La3AgSnSe7 in P63 by ML-DFT (r2SCAN) => non-SOC r2SCAN band gap 1.81 eV
K4CdTeO6 in C2 by ML-DFT (r2SCAN) => non-SOC r2SCAN band gap 2.58 eV
Si18H12F3ScO3 in P-1 by ML-DFT (r2SCAN) => non-SOC r2SCAN band gap 1.70 eV
TlPHSe3 in C2/m by ML-DFT (r2SCAN) => non-SOC r2SCAN band gap 1.43 eV
Mg2TeBr2 in R-3m by ML-DFT (r2SCAN) => non-SOC r2SCAN band gap 2.23 eV
Tl2SiOTe2 in C2/m by ML-DFT (r2SCAN) => non-SOC r2SCAN band gap 0.98 eV
Ba6HfTeSe6S in P21 by ML-DFT (r2SCAN) => non-SOC r2SCAN band gap 2.29 eV
GaAsP in P1 by ML-DFT (r2SCAN) => non-SOC r2SCAN band gap 1.04 eV
SrCuSbSe3 in P21/m by ML-DFT (r2SCAN) => non-SOC r2SCAN band gap 0.85 eV
Al2Zn10B3H5N10 in Pnma by ML-DFT (r2SCAN) => non-SOC r2SCAN band gap 1.84 eV
NiZn3O4 in Cm by ML-DFT (r2SCAN) => non-SOC r2SCAN band gap 0.63 eV
KSrGaF6 in P-31c by ML-DFT (r2SCAN) => non-SOC r2SCAN band gap 7.00 eV
C20H10Br2N2 in C2/c by ML-DFT (r2SCAN) => non-SOC r2SCAN band gap 1.96 eV
C8H20N4P2Cl2 in P21/c by ML-DFT (r2SCAN) => non-SOC r2SCAN band gap 4.53 eV
C18H48GeCo4 in R3 by ML-DFT (r2SCAN) => non-SOC r2SCAN band gap 2.52 eV
GaBrCl2 in Fddd by ML-DFT (r2SCAN) => non-SOC r2SCAN band gap 3.71 eV